Estimates for ideal, clean interfaces

Compound	Theory	Remark	W_sep [J m⁻²]
Mg(0001)/rock salt-structured HfC(110)	ML-estimated r2SCAN+rVV10	this method has passed no lab check, and failed one on pairs that react	2.99
IrO₂(101) deposited on BeO₂H₂(011)	ML-estimated r2SCAN+rVV10	this method failed a lab check: work of separation	1.38
SiSe₂(010) deposited on SrO(100)	ML-estimated r2SCAN+rVV10	-	0.25
Mg(0001) deposited on CaMg₂Sb₂(0001)	ML-estimated r2SCAN+rVV10	this method failed a lab check: work of separation	0.7
Nb₂GaC(0001) deposited on TiSi₂(001) [Fddd]	ML-estimated r2SCAN+rVV10	-	4.62
BaAg₂(112) deposited on TmNiSb(110)	ML-estimated r2SCAN+rVV10	this method failed a lab check: work of separation	1.59
Al(111) deposited on hexagonal ZnS(101̄0) [4H polytype]	ML-estimated r2SCAN+rVV10	this method failed a lab check: work of separation	0.77
CuAu₃(100) deposited on BaAgP(101̄0)	ML-estimated r2SCAN+rVV10	this method failed a lab check: work of separation	2
Fd-3m LuRh2(111) on P-31m Ta2N(0001)	ML-estimated r2SCAN+rVV10	-	6.08
V₃Sb(111) deposited on YAg(111)	ML-estimated r2SCAN+rVV10	-	2.66
SrMg(110) deposited on CuGaTe₂(110)	ML-estimated r2SCAN+rVV10	this method failed a lab check: work of separation	1.52
hexagonal ZnS(0001)B deposited on Ca₂PI(0001)	ML-estimated r2SCAN+rVV10	-	0.2
Ho(0001) deposited on hexagonal La(0001)	ML-estimated r2SCAN+rVV10	-	2.05
ScSi(111) deposited on PtSe₂(0001)	ML-estimated r2SCAN+rVV10	-	1.01
LuRh₂(110) deposited on MgB₂(101̄1)	ML-estimated r2SCAN+rVV10	-	3.43
RuAl(110) on TaN-ended Ta2N(−12−11) (ε-Fe2N structure)	ML-estimated r2SCAN+rVV10	this method has passed no lab check, and failed one on pairs that react	4.39
P63/mmc C(0001) on C2/c BiVO4(11-1)	ML-estimated r2SCAN+rVV10	this method failed a lab check: work of separation	0.34
hexagonal Co(101̄1) deposited on HfB₂(101̄1)	ML-estimated r2SCAN+rVV10	-	3.95
P63/mmc Tc(10-11) on I41/amd ZrSiO4(110)	ML-estimated r2SCAN+rVV10	this method failed a lab check: work of separation	1.64
SrMoO₄(101) deposited on Cu₂ZnGeSe₄(101)	ML-estimated r2SCAN+rVV10	-	0.63
I41/a CaMoO4(112) on P21/m PbTi3O7(001)	ML-estimated r2SCAN+rVV10	-	0.89
CuFeO₂(011̄2) deposited on MoSe₂(0001)	ML-estimated r2SCAN+rVV10	-	0.48
Pnnm CrB4(100) on P-3m1 TiTe2(0001)	ML-estimated r2SCAN+rVV10	-	1.91
cubic ZnS(110) deposited on Sb₂S₃(101)	ML-estimated r2SCAN+rVV10	-	0.29
WC(101̄0) deposited on NaCl(100)	ML-estimated r2SCAN+rVV10	this method failed a lab check: work of separation	0.36
PrMg₂(110) deposited on InAs(110)	ML-estimated r2SCAN+rVV10	this method failed a lab check: work of separation	1.97
Ru(0001) deposited on AlTaO₄(010)	ML-estimated r2SCAN+rVV10	this method failed a lab check: work of separation	1.58
GeSb₂Te₄(0001) deposited on InN(0001)B	ML-estimated r2SCAN+rVV10	-	0.56
Co₂AlSi₂(011̄1) deposited on LiF(100)	ML-estimated r2SCAN+rVV10	this method failed a lab check: work of separation	0.57
InGaSb₂(100) [zincblende (110)] deposited on AgInTe₂(110)	ML-estimated r2SCAN+rVV10	-	0.98
HoS(100) deposited on AlN(101̄0)	ML-estimated r2SCAN+rVV10	this method failed a lab check: work of separation	1.41
Fm-3m Ir(111) on P63/mmc PdTe(0001)	ML-estimated r2SCAN+rVV10	-	3.02